Output of a DFT surrogate for possibly hypothetical materials (not calculations)

1. TiGe$_2$(010) (Fddd)/Ca$_2$GeO$_4$(010) (Pnma) stack, fit 2: ML-r2SCAN+rVV10 with HSE06 band edges (remark: this method failed a lab check) electron barrier 1.3 eV
2. Tl$_2$HfSe$_3$ (P2$_1$/m), Nb$_\text{Hf}$: ML-DFT-HSE06 (remark: further charges may be stable) transition level above valence band (0/-1) 0.7 eV
3. Ge$_{0.65625}$Si$_{0.34375}$–Ge$_{0.0625}$Si$_{0.9375}$ heterointerface, pseudomorphic on Si$_{0.5}$Ge$_{0.5}$(001): ML-HSE06 with spin–orbit coupling (remark: this method failed a lab check) hole barrier from the first layer into the second 0.4 eV
4. Ba3FeRhO6 (R-3c): ML-r2SCAN+U (remark: without LO-TO splitting) top optical phonon 576 cm⁻¹
5. NbIr$_3$(110) (Pm-3m) grown on BaSrTi$_2$O$_6$(100) (I4mm) [perovskite (110)]: ML-r2SCAN+rVV10 (remark: this method failed a lab check) work of separation 2.3 J/m²
6. Ca$_2$Sb$_2$O$_7$ (calcium pyroantimonate) (C2/m): ML-DFT-HSE06 electronic permittivity 3.0
7. Td-MoS$_2$ contact to single-layer GeSe: ML-r2SCAN+rVV10 unrelaxed work of separation 0.5 J/m²
8. Ge/In0.5625Ga0.4375As0.8125Sb0.1875 on Ge(110): ML-HSE06 with spin–orbit coupling (remark: this method failed a lab check) electron barrier from the first layer into the second -0.3 eV